tetragonal DyBi<sub>2</sub>O<sub>4</sub>I (space group P4/mmm), I-site Te, at the defect's most favorable μ limit | ML-r2SCAN with HSE06 band edges (remark: further charges may be stable) | formation energy with Fermi level in mid gap 0.35 eV
tetragonal NpOCl<sub>4</sub> (space group I4/m) | ML-r2SCAN+rVV10 | electron effective mass 7.4 m_e